a-Ta₉₆H₄ (density 3.084 g/cm³) by ML-r²SCAN+rVV10 (remark: a learned potential made the glass) → Young's modulus 250 GPa
amorphous 39.9In₂O₃·43.4ZnO·16.8SnO₂ by ML-r²SCAN+rVV10 (remark: a learned potential made the glass) → Young's modulus 108 GPa
monoclinic BeMnPaO₅(100) (C2/c), from the bulk band edges by ML-HSE06 hybrid DFT → ionization potential 6.85 eV
Sr2Mg3As3 (Pm-3) by ML-r²SCAN, quasi-harmonic to first order → mean linear thermal expansion at 300 K by r2SCAN 15.8 10⁻⁶/K
Co₂Si(101) [Pnma]/MoS₂(0001) [R3m] interface by ML-r²SCAN+rVV10 with HSE06 band edges (remark: this method failed a lab check) → electron barrier 0.64 eV
orthorhombic CaSi₂O₅ (Pbca) by ML-r2SCAN meta-GGA → formation energy -3.14 eV/atom
a-HfO₂–crystalline Au₃Ni interface by ML-r2SCAN meta-GGA (remark: a learned potential made the glass; this method failed a lab check) → effective work function 4.96 eV
monoclinic Rb₂Sb₄O₁₁ (C2/m) by ML-r2SCAN meta-GGA → electronic permittivity by r2SCAN 3.22
Al0.3125Ga0.6875As/In0.25Al0.75As on Si0.75Ge0.25(001) by ML-HSE06 with spin–orbit coupling (remark: this method failed a lab check) → electron barrier from the first layer into the second -0.21 eV
Ba0.5Sr0.5Zr0.25Sn0.75O3/Sr0.5Pb0.5ZrO3 on SrSnO3(001) by an ML model of a dielectric-dependent hybrid with spin–orbit coupling (remark: this method failed a lab check) → hole barrier from the first layer into the second -1.47 eV
a-HfSiO₄–Co₃W interface by ML-r2SCAN meta-GGA (remark: a learned potential made the glass) → unrelaxed work of separation 1.30 J/m²
orthorhombic Hg₂BiGaS₅ (Cmc2₁) by ML-r²SCAN and r²SCAN+rVV10 → static dielectric constant 31.0